Machine-learning estimates, not calculations

Formula	Space group	Case	Functional	Remark	Result
germanium	-	titanium diffusing interstitially, +4 charge state	estimated r2SCAN	-	migration barrier 1.21 eV
HfSiO4	I41/amd	C on Si's site next to interstitial F	ML-HSE06	-	Eb for C_Si⁰ + Fᵢ⁰ ⇌ (C_Si-Fᵢ)⁰ (positive means attraction) 1.14 eV
monoclinic HZO	Pc	complex of sodium in an interstitial position and hydrogen in an interstitial position, chemically ordered alloy	ML-estimated HSE06	-	Eb for Hᵢ⁻ + Naᵢ⁰ ⇌ (Hᵢ-Naᵢ)⁻ (positive means attraction) 0.32 eV
indium(III) phosphide	-	complex of beryllium in an interstitial position and a sodium atom occupying an indium lattice site	estimated HSE06	-	Eb for Fermi energy at the valence band edge (positive means attraction) 1.48 eV
magnesia	-	complex of vanadium in an interstitial position and an oxygen-on-magnesium antisite defect	ML-predicted HSE06	-	Eb for O_Mg⁰ + vanadiumᵢ⁺ ⇌ (O_Mg-vanadiumᵢ)⁺ (positive means attraction) 3.54 eV
Si2N2O	Cmc21	Ag migration by the interstitial mechanism, orthorhombic, charge +2	estimated r2SCAN	-	migration barrier 0.64 eV
rutile stannic oxide	P4₂/mnm	complex of nickel in an interstitial position and a calcium atom occupying a tin lattice site	ML-estimated HSE06	shallow levels aren't counted	trap depth Ec − Et (+/0) 1.75 eV
GaAs	F-43m	Zr migration by the interstitial mechanism, zinc-blende, charge 0	ML-r2SCAN	-	migration barrier 1.54 eV
CaF2	Fm-3m	O on F's site next to a vacancy of Ca	ML-predicted HSE06	shallow levels aren't counted	trap depth Ec − Et (0/-) 6.96 eV
β-silicon nitride	P6₃/m	complex of an indium atom occupying a silicon lattice site and a carbon atom occupying a silicon lattice site	estimated HSE06	-	Eb for C_Si²⁻ + In_Si⁻ ⇌ (C_Si-In_Si)³⁻ (positive means attraction) -0.3 eV
monoclinic IGZO	P2/m	complex of a tin atom occupying a zinc lattice site and a rhenium atom occupying a gallium lattice site, chemically ordered alloy	estimated HSE06	shallow levels aren't counted	trap level Et − Ev (4+/3+) 1.72 eV
2H-tungsten diselenide	-	complex of a potassium atom occupying a tungsten lattice site and an indium atom occupying a tungsten lattice site	ML-predicted HSE06	-	Eb for neutral defects (positive means attraction) 1.23 eV